formula; space group; method; estimated electronic band gap [eV]
Sc3ZrTiN5; I4mm; ML-HSE06; 0.00
BeSiAs2; I-42d; ML-DD-r²SCANH with spin-orbit coupling; 1.67
CrP2O5; C2/c; ML-HSE06; 3.72
Cu2Ni5H10C2N8; I4/mmm; ML-HSE06; 1.81
Si8Te3O9; P-1; ML-HSE06+D3; 1.86
SrAu2SnS4; I222; ML-HSE06; 1.68
Ag3PTe4; Pmn2_1; ML-DD-r²SCANH with spin-orbit coupling; 0.76
RbK2TlCl4; P2/m; ML-HSE06; 5.02